Machine-learning estimates, not calculations

{"formula": "Y2O3", "case": "vacancy-assisted Ti on Y sites (with V_Y) carrying total charge -3, bixbyite", "xc": "estimated HSE06", "migration barrier [eV]": 2.67}
{"formula": "Cu", "case": "vacancy-assisted Be on Cu sites (with V_Cu), fcc", "xc": "ML-predicted r2SCAN", "migration barrier [eV]": 0.7}
{"formula": "ZnS", "sg": "F-43m", "case": "W_int carrying total charge +2, zinc-blende", "xc": "surrogate r2SCAN", "kinetic barrier to long-range diffusion [eV]": 1.15}
{"formula": "AlAs", "sg": "F-43m", "case": "interstitial Cd atoms in charge state +2, zinc-blende", "xc": "ML-predicted r2SCAN", "long-range migration barrier [eV]": 0.51}